Estimated by a model fitted to DFT

Q: What does ML-predicted r2SCAN+rVV10 give for Ti₅Se₄(100) covered by PrHg(111)?
A: The work of separation per unit area is 1.43 J m-2.

Q: What does ML-predicted r2SCAN+rVV10 give for ZrSe₃(001) covered by SrH₂(100)?
A: The work of separation per unit area is 0.48 J m-2.

Q: What does ML-predicted r2SCAN+rVV10 give for monoclinic HfO₂(101̄) covered by Nb₂Se(001) (remark: this method failed a lab check: work of separation)?
A: The work of separation per unit area is 1.11 J m-2.

Task: estimate the ML-predicted r2SCAN+rVV10 result for Ag(111) covered by Ag₃Sn(021).
Answer: work of separation per unit area 1.96 J m-2

Q: What does ML-predicted r2SCAN+rVV10 give for CaTiO₃(100) covered by Co₂FeAl(110) (remark: this method failed a lab check: work of separation)?
A: The work of separation per unit area is 1.44 J m-2.

Task: estimate the ML-predicted r2SCAN+rVV10 result for Ge(100) covered by Sr₃V₂O₈(0001).
Answer: work of separation per unit area 0.56 J m-2

Task: estimate the ML-predicted r2SCAN+rVV10 result for P21/c Pt5Se4(001) on F-43m GaN(100) (remark: this method failed a lab check: work of separation).
Answer: work of separation per unit area 1.96 J m-2

Q: What does ML-predicted r2SCAN+rVV10 give for Ibam Ti6Ge5(110) on P4/mmm MnIr(101)?
A: The work of separation per unit area is 3.78 J m-2.

Q: What does ML-predicted r2SCAN+rVV10 give for NaYS₂(0001) covered by BaMg₂As₂(0001)?
A: The work of separation per unit area is 0.47 J m-2.

Q: What does ML-predicted r2SCAN+rVV10 give for Ti₃SiC₂(0001) covered by Co₂Al₉(011)?
A: The work of separation per unit area is 3.89 J m-2.

Task: estimate the ML-predicted r2SCAN+rVV10 result for LuNbO₄(010) covered by SrO(100).
Answer: work of separation per unit area 0.74 J m-2

Task: estimate the ML-predicted r2SCAN+rVV10 result for GeSb₂Te₄(0001) covered by Cu(111) (remark: this method failed a lab check: work of separation).
Answer: work of separation per unit area 1.1 J m-2